# Estimates from a network trained on simulations for materials that may not exist (not simulated directly)

## cubic Ni4Cd3ZnSe8 (P213, no. 198)
ML-HSE06 with spin-orbit coupling where it matters, averaged at 300 K, over all directions results
average hole effective mass (HSE06): 1.44 m₀